# Output of a DFT surrogate

an ML model of a dielectric-dependent hybrid + spin-orbit coupling run on β-Al0.25In0.5Ga1.25O3/β-Al0.75Ga1.25O3 on β-Al0.25In0.5Ga1.25O3(010) (remark: this method failed a lab check) finished: band offset VBM(first layer) − VBM(second layer) = 0.05 eV
an ML model of a dielectric-dependent hybrid + spin-orbit coupling run on PbTiO3/LaScO3 on SrTiO3(001) (remark: this method failed a lab check) finished: band offset VBM(first layer) − VBM(second layer) = 1.06 eV
an ML model of a dielectric-dependent hybrid + spin-orbit coupling run on K0.5Ag0.5Ta0.5Nb0.5O3–LaAl0.25Sc0.75O3 heterointerface grown on AgNbO3(001) (remark: this method failed a lab check) finished: band offset VBM(first layer) − VBM(second layer) = 0.29 eV
an ML model of a dielectric-dependent hybrid + spin-orbit coupling run on NaTaO3–LaAl0.5Sc0.5O3 heterointerface grown on KTaO3(001) (remark: this method failed a lab check) finished: band offset VBM(first layer) − VBM(second layer) = -0.05 eV
an ML model of a dielectric-dependent hybrid + spin-orbit coupling run on NaTa0.25Sb0.75O3–CaHfO3 heterointerface grown on NdGaO3(001) (remark: this method failed a lab check) finished: band offset VBM(first layer) − VBM(second layer) = -0.56 eV
an ML model of a dielectric-dependent hybrid + spin-orbit coupling run on Ba0.5Pb0.5TiO3–KTaO3 heterointerface grown on NaTa0.75Nb0.25O3(001) (remark: this method failed a lab check) finished: band offset VBM(first layer) − VBM(second layer) = 1.29 eV
an ML model of a dielectric-dependent hybrid + spin-orbit coupling run on K0.5Na0.5NbO3–La0.5Bi0.5AlO3 heterointerface grown on SrHf0.25Ti0.75O3(001) (remark: this method failed a lab check) finished: band offset VBM(first layer) − VBM(second layer) = -0.13 eV
an ML model of a dielectric-dependent hybrid + spin-orbit coupling run on Sr0.5Ca0.5SnO3/K0.5Na0.5TaO3 on Sr0.5Ca0.5TiO3(001) (remark: this method failed a lab check) finished: band offset VBM(first layer) − VBM(second layer) = -0.42 eV
an ML model of a dielectric-dependent hybrid + spin-orbit coupling run on Sr0.5Ca0.5TiO3/KTa0.5Nb0.5O3 on Ba0.5Sr0.5ZrO3(001) (remark: this method failed a lab check) finished: band offset VBM(first layer) − VBM(second layer) = 0.18 eV
an ML model of a dielectric-dependent hybrid + spin-orbit coupling run on β-Al1.25In0.25Ga0.5O3/β-AlIn0.5Ga0.5O3 on β-Al0.5Ga1.5O3(010) (remark: this method failed a lab check) finished: band offset VBM(first layer) − VBM(second layer) = -0.12 eV
an ML model of a dielectric-dependent hybrid + spin-orbit coupling run on PbZr0.5Ti0.5O3–AgNbO3 heterointerface grown on KTaO3(001) (remark: this method failed a lab check) finished: band offset VBM(first layer) − VBM(second layer) = 0.16 eV
an ML model of a dielectric-dependent hybrid + spin-orbit coupling run on β-AlGaO3/β-Al0.25In0.25Ga1.5O3 on β-Al0.5In0.25Ga1.25O3(−201) (remark: this method failed a lab check) finished: band offset VBM(first layer) − VBM(second layer) = -0.27 eV